Machine-learning estimates, not calculations

ML-predicted r²SCAN+rVV10 run on P213 RhSi(111) on Fm-3m PtIn2(111) finished: ideal work of separation = 2.31 J m⁻²
ML-predicted r²SCAN+rVV10 run on R-3m AgInO2(01-12) on Fm-3m LiF(100) finished: ideal work of separation = 0.48 J m⁻²
ML-predicted r²SCAN+rVV10 run on Al2O3 (100) (β-gallia type) with an Os (0001) overlayer (remark: this method failed a lab check: a work of adhesion's change between two substrates) finished: ideal work of separation = 0.72 J m⁻²
ML-predicted r²SCAN+rVV10 run on cubic CaS (100) covered by hexagonal Sc5Si3 (0001) (remark: this method failed a lab check: work of separation) finished: ideal work of separation = 1.05 J m⁻²